Rough figures, taken from calculations and perturbed at random

We ran approximate HSE06 on a complex of substitutional F on the O sublattice and a Hf atom occupying an Al site in θ-Al2O3 and found that its complex binding energy for total charge +2 is -0.62 eV.